Properties predicted by machine learning for possibly hypothetical materials:

Formula & Space group & Theory & DOS at the Fermi level (SOC included) [per eV per atom] \\
\hline
Ca4Zn44In3Fe6P & P-3m1 & ML-r²SCAN & 0.37 \\